Formula	Method	Remark	Predicted optical band gap Eg from the Tauc plot [eV]
amorphous As64Hf24Ti12 oxide	ML-r2SCAN with HSE06's shift	a learned potential made the glass; this method failed a lab check	4.46